Estimated by a model fitted to DFT

Crystal & Theory & Remark & Work of separation [J/m²] \\
\hline
cubic PbS (110)/cubic BaSnO$_{3}$ (100) interface & ML-r2SCAN+rVV10 & - & 1.1 \\
Pm-3m Ti3AlN(111) on Fm-3m ThP(100) & ML-r2SCAN+rVV10 & - & 2.4 \\
monoclinic ZrTe$_{3}$ (001)/cubic ThP (100) interface & ML-r2SCAN+rVV10 & - & 1 \\
cubic Mg$_{2}$Ge (110)/tetragonal RbN$_{3}$ (001) interface & ML-r2SCAN+rVV10 & - & 0.7 \\
tetragonal FePt (001)/tetragonal Zr$_{3}$GeO$_{8}$ (001) interface & ML-r2SCAN+rVV10 & this method failed a lab check: work of separation & 2.3 \\
P63/mmc InGaO3(0001) on Fm-3m Tl2PtCl6(111) & ML-r2SCAN+rVV10 & - & 0.3 \\
cubic Co$_{2}$FeAl (110)/orthorhombic IrSi (010) interface & ML-r2SCAN+rVV10 & - & 4 \\
tetragonal VNi$_{3}$ (101)/cubic Mo (110) interface & ML-r2SCAN+rVV10 & - & 5.2 \\
hexagonal BeO (0001)A/cubic K$_{2}$S (111) interface & ML-r2SCAN+rVV10 & - & 0.9 \\
tetragonal RuO$_{2}$ (100)/cubic Li (110) interface & ML-r2SCAN+rVV10 & - & 3.5 \\
Cu (001) bonded to CoSi$_{2}$ (111) & ML-r2SCAN+rVV10 & this method has passed no lab check, and failed one on pairs that react & 3.3 \\
orthorhombic Ni$_{3}$B (001)/cubic PtAl (110) interface & ML-r2SCAN+rVV10 & - & 3.7 \\
cubic HoS (100)/orthorhombic Bi$_{2}$GeO$_{5}$ (110) interface & ML-r2SCAN+rVV10 & this method failed a lab check: work of separation & 1.7 \\
cubic AuZn (110)/TiO$_{2}$ (110) [P4$_{2}$/mnm] interface & ML-r2SCAN+rVV10 & this method failed a lab check: work of separation & 0.8 \\
Fm-3m Yb(100) on P-1 CaGe2O5(010) & ML-r2SCAN+rVV10 & this method failed a lab check: work of separation & 1.1 \\
tetragonal MoSi$_{2}$ (001)/cubic LiI (100) interface & ML-r2SCAN+rVV10 & this method failed a lab check: work of separation & 0.3 \\
Cmcm ZrSi2(010) on I-42d CdSnP2(110) & ML-r2SCAN+rVV10 & this method failed a lab check: work of separation & 2.1 \\
cubic Sc$_{3}$InN (100)/rhombohedral Ca$_{2}$Pt$_{3}$O$_{8}$ (0001) interface & ML-r2SCAN+rVV10 & this method failed a lab check: work of separation & 5.7 \\
cubic Au (100)/orthorhombic Ga (111) interface & ML-r2SCAN+rVV10 & - & 2.3 \\
F-43m GaSb(110) on P21/m HfS3(001) & ML-r2SCAN+rVV10 & - & 0.2 \\
Ti (0001) bonded to Mo-ended MoB$_{2}$ (0001) & ML-r2SCAN+rVV10 & this method has passed no lab check, and failed one on pairs that react & 4.8 \\
trigonal La$_{2}$O$_{2}$S (01$\bar{1}$1)/hexagonal BaAgP (10$\bar{1}$0) interface & ML-r2SCAN+rVV10 & - & 0.5 \\
orthorhombic CaTi$_{2}$O$_{4}$ (010)/tetragonal RbAlF$_{4}$ (100) interface & ML-r2SCAN+rVV10 & this method failed a lab check: work of separation & 1 \\
hexagonal Ti$_{3}$AlC$_{2}$ (0001)/orthorhombic Cu$_{2}$GeTe$_{3}$ (010) interface & ML-r2SCAN+rVV10 & - & 2.7 \\
hexagonal MoN (10$\bar{1}$0)/orthorhombic NiB (010) interface & ML-r2SCAN+rVV10 & - & 3.1 \\
tetragonal FePt (100)/hexagonal NiSb (10$\bar{1}$1) interface & ML-r2SCAN+rVV10 & - & 3.7 \\
cubic Co$_{2}$MnSn (100)/orthorhombic CrB (111) interface & ML-r2SCAN+rVV10 & - & 4.6 \\
orthorhombic YGe (001)/trigonal PdTe$_{2}$ (0001) interface & ML-r2SCAN+rVV10 & - & 1.3 \\
Pnnm CrB4(001) on Pm-3m ErMg(111) & ML-r2SCAN+rVV10 & - & 3.7 \\
cubic Ir (111)/orthorhombic BaZnOS (010) interface & ML-r2SCAN+rVV10 & this method failed a lab check: work of separation & 1.4 \\
trigonal Er$_{2}$O$_{2}$Se (0001)/hexagonal ZnO (0001)B interface & ML-r2SCAN+rVV10 & - & 1.6 \\
Pm-3m LaSn3(111) on Imma Ca3GeO(011) & ML-r2SCAN+rVV10 & this method failed a lab check: work of separation & 1.7 \\